ML estimates

Cd(0001) deposited on α-silicon nitride-type Si<sub>3</sub>N<sub>4</sub>(0001) by ML-r2SCAN+rVV10 with HSE06 band edges => n-type barrier height 3.86 eV
TiAl(101) on La-ended La2SiO5(010) (X1 oxyorthosilicate structure) by ML-r2SCAN+rVV10 with HSE06 band edges => n-type barrier height 1.69 eV
Al(001) deposited on Mg-terminated KMgF<sub>3</sub>(001) by ML-r2SCAN+rVV10 with HSE06 band edges => n-type barrier height 3.97 eV
Pt<sub>3</sub>Sn(111) deposited on MgAl<sub>2</sub>O<sub>4</sub>(001) by ML-r2SCAN+rVV10 with HSE06 band edges => n-type barrier height 3.86 eV
CuPd(110) deposited on SnO(001) by ML-r2SCAN+rVV10 with HSE06 band edges => n-type barrier height -0.18 eV
TiN(001) deposited on BaO-terminated BaSnO<sub>3</sub>(001) by ML-r2SCAN+rVV10 with HSE06 band edges => n-type barrier height -0.74 eV
Sr(111) deposited on La-terminated La<sub>2</sub>SiO<sub>5</sub>(010) by ML-r2SCAN+rVV10 with HSE06 band edges => n-type barrier height 1.17 eV
CuAu(101) deposited on LaPO<sub>4</sub>(010) by ML-r2SCAN+rVV10 with HSE06 band edges => n-type barrier height 3.97 eV
Cu(001) deposited on KTaO<sub>3</sub>(110) by ML-r2SCAN+rVV10 with HSE06 band edges => n-type barrier height -0.38 eV
K(110) on SiO2(001) (α-cristobalite structure) by ML-r2SCAN+rVV10 with HSE06 band edges => n-type barrier height 2.20 eV
Ga(010) deposited on YF<sub>3</sub>(001) by ML-r2SCAN+rVV10 with HSE06 band edges => n-type barrier height 4.17 eV
Ag(111) deposited on LiYF<sub>4</sub>(101) by ML-r2SCAN+rVV10 with HSE06 band edges => n-type barrier height 4.19 eV
Sr(111) on Hf-ended SrHfO3(010) (orthorhombic perovskite structure) by ML-r2SCAN+rVV10 with HSE06 band edges => n-type barrier height 0.76 eV
Mo(110) on ZnTiO3(10−14) (ilmenite structure) by ML-r2SCAN+rVV10 with HSE06 band edges => n-type barrier height 1.12 eV
Sb(0001) on Sn-ended CaSnO3(010) (orthorhombic perovskite structure) by ML-r2SCAN+rVV10 with HSE06 band edges => n-type barrier height 1.44 eV
Pb(001) deposited on Li<sub>2</sub>O(110) by ML-r2SCAN+rVV10 with HSE06 band edges => n-type barrier height 3.84 eV